Estimates, from a fitted model

Columns: ML-estimated band gap [eV]; ML-estimated average volume per atom [Å³]; ML-estimated Young's modulus E [GPa]; ML-estimated linear thermal expansion coefficient [10⁻⁶ K⁻¹]; ML-estimated static dielectric constant
CoAgS2 is 0.99, 17.19, 80, 9.3, 12.8
Ag0.5Li1.5TeS3 is 1.88, 22.0, 34.0, 19.9, 13.4
La2ScNiO6 is 1.03, 12.37, 169, 11.4, 23.9
BaSn(TmO3)2 is 4.49, 13.97, 186, 8.5, 17.8
RbZn2BCl1.9Br0.1O3 is 6.29, 21.5, 35.2, 18.0, 4.73
Sn0.75Ge0.25Se is 0.91, 25.9, 41.4, 14.9, 31.2
Na2CdGeO4 is 3.69, 14.27, 63, 11.6, 7.6
In8S8.97Te6.03 is 1.43, 26.7, 41.2, 13.0, 20.0